crystal; symmetry; functional; elastic constant C12 [GPa]
cubic SrTl; Pm-3m; ML-r2SCAN meta-GGA; 22
monoclinic C7H4N2O2As; P2_1; ML-r2SCAN+rVV10; 10
monoclinic AuSbSe3; C2/m; ML-r2SCAN+rVV10; 21
Y2ScFeSb4; P2/m; ML-r2SCAN+rVV10; 42
monoclinic PuV5O16; P2; ML-r2SCAN+U; 30
NbCrIr6; P-6m2; ML-r2SCAN meta-GGA; 185
La3RhC4; C2/m; ML-r2SCAN meta-GGA; 54
tetragonal Sc2FeCu9; P4/mmm; ML-r2SCAN meta-GGA; 112
monoclinic ZrTaMn2; Cm; ML-r2SCAN meta-GGA; 57
rhombohedral NiTh5N4; R3m; ML-r2SCAN meta-GGA; 104
monoclinic V4Ga5Mn; P2_1/m; ML-r2SCAN meta-GGA; 70
YTi2Rh3; P4/mmm; ML-r2SCAN meta-GGA; 119
trigonal Ca2RhPdAl4; P-3m1; ML-r2SCAN meta-GGA; 61
hexagonal La3Mg3Zr2Ga; P-62m; ML-r2SCAN meta-GGA; 32
Al2FeSi2Te5; C2/m; ML-r2SCAN meta-GGA; 20
orthorhombic AsAgAl3; Cmcm; ML-r2SCAN meta-GGA; 61